# Estimates from a network trained on simulations for possibly hypothetical materials

TaMnFeSi (F-43m, no. 216) / ML-HSE06 / ε$_{∞}$: 19.8
Y3O4At (Cmcm) / ML-r2SCAN / predicted electronic band gap: 3.59 eV
a-In–Hf–Sn–O (15.4 at.% In, 11.1 at.% Hf, 9.3 at.% Sn and 64.1 at.% O) / ML-r2SCAN (remark: a learned potential made the glass) / DC dielectric constant: 16.6
AgTaO$_{3}$–Ag$_{0.5}$K$_{0.5}$TaO$_{3}$ heterointerface (substrate: Sr$_{0.5}$Pb$_{0.5}$TiO$_{3}$(001)) / an ML model of a dielectric-dependent hybrid+SOC (remark: this method failed a lab check) / electron barrier from the first layer into the second layer: -0.08 eV
Li$_{2}$BiSbTe$_{4}$ (Imma, no. 74) / ML-r²SCAN+rVV10 / E$_{form}$: -0.54 eV atom⁻¹
AlSb$_{0.0625}$As$_{0.9375}$–InP heterointerface (substrate: GaAs$_{0.625}$P$_{0.375}$(001)) / ML-HSE06+SOC (remark: this method failed a lab check) / hole barrier from the first layer into the second layer: -0.05 eV
Na$_{4}$Pt$_{3}$O$_{8}$ (R-3m, no. 166) / ML-G0W0 with spin-orbit coupling / predicted electronic band gap: 3.08 eV
BiRh$_{3}$S$_{6}$ (C2/c, no. 15) / ML-r²SCAN+rVV10 / m$_{e}$*: 0.70 m_0